Estimated by a model fitted to DFT

Within ML-estimated r²SCAN+rVV10, Fm-3m Au(111) on Fm-3m ThN(110) is found to have a work of separation (WoS) of 2.6 J/m2. Within ML-estimated r²SCAN+rVV10, a F-43m NiMnSb (110)/R-3m Ba3Nb2O8 (01-12) junction (remark: this method failed a lab check: work of separation) is found to have a work of separation (WoS) of 1.2 J/m2. a C2/m CuAl (10-1)/Cmc21 MoP2 (010) junction was studied in ML-estimated r²SCAN+rVV10, where its work of separation (WoS) equals 1.8 J/m2. a Pm-3m TiTc (100)/P6222 CrSi2 (10-10) junction was studied in ML-estimated r²SCAN+rVV10 (remark: this method failed a lab check: work of separation), where its work of separation (WoS) equals 6.2 J/m2. an I4/mmm Ba2PbO4 (110)/R-3m RbTmO2 (0001) junction was studied in ML-estimated r²SCAN+rVV10, where its work of separation (WoS) equals 0.4 J/m2. Pm-3m TbZn(110) on Pm-3m PdCu3(110) was studied in ML-estimated r²SCAN+rVV10, where its work of separation (WoS) equals 3.5 J/m2. a P21/c Co2Al9 (001)/Im-3m Ta (110) junction was studied in ML-estimated r²SCAN+rVV10, where its work of separation (WoS) equals 4.3 J/m2. a P-3m1 Ac2O3 (0001)/Fm-3m Cs2GeF6 (111) junction was studied in ML-estimated r²SCAN+rVV10, where its work of separation (WoS) equals 0.5 J/m2. Within ML-estimated r²SCAN+rVV10, a Pm-3m ScPt3 (100)/Pnma FeB (210) junction is found to have a work of separation (WoS) of 4.1 J/m2. Within ML-estimated r²SCAN+rVV10, La(001) on C(001) (diamond structure) (remark: this method failed its lab check) is found to have an interfacial cleavage energy of 3 J/m2. a P6/mmm Li3N (10-10)/Fm-3m CdF2 (110) junction was studied in ML-estimated r²SCAN+rVV10, where its work of separation (WoS) equals 2 J/m2. Within ML-estimated r²SCAN+rVV10, Pm-3m MgPd(110) on Pm-3m ZrRu(100) is found to have a work of separation (WoS) of 3.1 J/m2. a Fm-3m Rb2TeCl6 (111)/P-3m1 La2O2Se (0001) junction was studied in ML-estimated r²SCAN+rVV10, where its work of separation (WoS) equals 0.5 J/m2. P-62m TaN(11-20) on I4/mmm KrF2(112) was studied in ML-estimated r²SCAN+rVV10 (remark: this method failed a lab check: work of separation), where its work of separation (WoS) equals 1.5 J/m2. Within ML-estimated r²SCAN+rVV10, a Fm-3m Ir2P (100)/I41/amd YSi2 (101) junction is found to have a work of separation (WoS) of 5.2 J/m2. a Fm-3m CoSi2 (111)/P-6m2 MoP (10-10) junction was studied in ML-estimated r²SCAN+rVV10, where its work of separation (WoS) equals 2.4 J/m2. Within ML-estimated r²SCAN+rVV10, a Pnma GeSe (100)/P21 Te2O5 (100) junction is found to have a work of separation (WoS) of 1.3 J/m2. a Cmcm TiSi2 (001)/P-3m1 Nd2O2Se (0001) junction was studied in ML-estimated r²SCAN+rVV10 (remark: this method failed a lab check: work of separation), where its work of separation (WoS) equals 1.2 J/m2. a Fm-3m Au (111)/Fd-3m HfW2 (111) junction was studied in ML-estimated r²SCAN+rVV10, where its work of separation (WoS) equals 4.4 J/m2. a Fm-3m SrO (100)/P21 HfZrO4 (001) [ferroelectric hafnia (100)] junction was studied in ML-estimated r²SCAN+rVV10, where its work of separation (WoS) equals 1.4 J/m2. Pnma NiSi(111) on R-3m SnSb2Te4(0001) was studied in ML-estimated r²SCAN+rVV10 (remark: this method failed a lab check: work of separation), where its work of separation (WoS) equals 1.2 J/m2. Within ML-estimated r²SCAN+rVV10, Pnma SrNbO3(100) on Fd-3m PrPt2(110) is found to have a work of separation (WoS) of 2.7 J/m2. the interface between Ni (001) and RuB2 (210) was studied in ML-estimated r²SCAN+rVV10 (remark: this method has passed no lab check, and failed one on pairs that react), where its interfacial cleavage energy equals 4.1 J/m2. an I-42m Ag2ZnSnS4 (001)/R-3m NaScO2 (0001) junction was studied in ML-estimated r²SCAN+rVV10, where its work of separation (WoS) equals 1.2 J/m2.